At the ML-r2SCAN level, Na₃In₂Ag₃F₁₂ (P2₁/c) shows a shear modulus of 15.7 GPa.
At the ML-r2SCAN level, MgGa₂GeP₄ (I4̄) shows a shear modulus of 45.0 GPa.
At the ML-r2SCAN+U level, Ca₃Ni₄ZrO₁₂ (Im3̄) shows a shear modulus of 90 GPa.
According to ML-r2SCAN+D4, La2PtTaSb (R3m) has a shear modulus of 30.6 GPa.